Estimated by a model fitted to DFT

α-Al$_2$O$_3$ (space group R$\bar{3}$c, No. 167), defect pair of As at the Al position and Mg at the Al position / estimated HSE06 (remark: shallow levels aren't counted) / (1-/1+) CTL above the VBM: 4.3 eV
orthorhombic HfO$_2$ (space group Pca2$_1$, No. 29), defect pair of La at the Hf position and a K interstitial / estimated HSE06 (remark: shallow levels aren't counted) / (2-/0) CTL above the VBM: 5.69 eV